Estimates for ideal, clean interfaces

{"formula": "Ca₂Al₂O₅(010) [Ima2] with a RbI(110) [Fm-3m] overlayer", "xc": "ML-estimated r2SCAN+rVV10", "work of separation (WoS) [J m⁻²]": 0.7}